Machine-learning estimates, not calculations

According to estimated r²SCAN+rVV10, P21212 Pd7Se4(100) on Pnma IrSi(011) has a W_sep of 2.5 J/m2.
At the estimated r²SCAN+rVV10 level, an orthorhombic YBO3(100)/cubic LuNiSb(110) junction shows a W_sep of 2 J/m2.
According to estimated r²SCAN+rVV10, a hexagonal Ho(10-10)/cubic MgAu(110) junction has a W_sep of 2.3 J/m2.
According to estimated r²SCAN+rVV10, an α-W(100)/rhombohedral RbSmSe2(10-14) junction (remark: this method failed a lab check: work of separation) has a W_sep of 1.8 J/m2.
At the estimated r²SCAN+rVV10 level, a cubic ZrIr3(111)/L12 ThRh3(100) junction shows a W_sep of 4.5 J/m2.
At the estimated r²SCAN+rVV10 level, a hexagonal Sr(0001)/trigonal NiTe2(0001) junction shows a W_sep of 1.5 J/m2.
At the estimated r²SCAN+rVV10 level, a Chevrel-phase Mo3Te4(10-11)/tetragonal NbP(001) junction shows a W_sep of 2.2 J/m2.
At the estimated r²SCAN+rVV10 level, Pm-3m AuZn(111) on R-3m Bi(0001) shows a W_sep of 1 J/m2.
According to estimated r²SCAN+rVV10, a cubic Cu3Au(100)/orthorhombic Ta3S2(010) junction has a W_sep of 1.2 J/m2.
At the estimated r²SCAN+rVV10 level, a tetragonal Co2B(110)/trigonal MgI2(0001) junction (remark: this method failed a lab check: work of separation) shows a W_sep of 0.7 J/m2.
At the estimated r²SCAN+rVV10 level, a cubic YP(100)/tetragonal TeO2(100) junction (remark: this method failed a lab check: work of separation) shows a W_sep of 0.9 J/m2.
According to estimated r²SCAN+rVV10, Al(111) on LaPO4(010) (monazite structure) (remark: this method failed a lab check: a work of adhesion's change between two substrates) has a W_sep of 0.6 J/m2.
According to estimated r²SCAN+rVV10, R-3c ScBO3(10-11) on P42/n Ag4SiO4(110) has a W_sep of 1.3 J/m2.
At the estimated r²SCAN+rVV10 level, a hexagonal WN(10-10)/rhombohedral NaBiO3(0001) junction (remark: this method failed a lab check: work of separation) shows a W_sep of 0.4 J/m2.
At the estimated r²SCAN+rVV10 level, a tetragonal Mo2N(101)/columbite-type MgNb2O6(100) junction (remark: this method failed a lab check: work of separation) shows a W_sep of 2 J/m2.
According to estimated r²SCAN+rVV10, an A15 Nb3Te(100)/monoclinic TaSb2(10-1) junction has a W_sep of 2.3 J/m2.
At the estimated r²SCAN+rVV10 level, a tetragonal Si3Ge(210) [diamond structure (310)]/hexagonal SrAgP(10-12) junction shows a W_sep of 1.6 J/m2.
According to estimated r²SCAN+rVV10, a wurtzite-derived Zn2PN3(100)/hexagonal GaN(10-10) junction has a W_sep of 1.5 J/m2.
According to estimated r²SCAN+rVV10, Fm-3m Ag(111) on Fm-3m Pt(110) has a W_sep of 3.1 J/m2.
According to estimated r²SCAN+rVV10, a hexagonal TaB2(10-12)/orthorhombic NiSi(111) junction has a W_sep of 4 J/m2.
According to estimated r²SCAN+rVV10, CoAl(110) bonded to diamond-structured C(001) (remark: this method failed its lab check) has a W_sep of 3.1 J/m2.
At the estimated r²SCAN+rVV10 level, a rhombohedral Y2C(0001)/monoclinic TaAs2(10-1) junction shows a W_sep of 2.7 J/m2.
At the estimated r²SCAN+rVV10 level, Fd-3m PrPt2(100) on Fd-3m NdPt2(100) shows a W_sep of 4 J/m2.
At the estimated r²SCAN+rVV10 level, a tetragonal BaS3(001)/tetragonal Zr3GeO8(001) junction shows a W_sep of 0.7 J/m2.